Estimates from a network trained on simulations for real and hypothetical materials:

[ML-PBE0] Ba₂₄Ca₇PbO₃₂ [R3m, #160]: formation energy = -2.59 eV/atom
[ML-HSE06] Ba₂InSbSe₅ [Cmc2₁, #36]: predicted band gap = 1.53 eV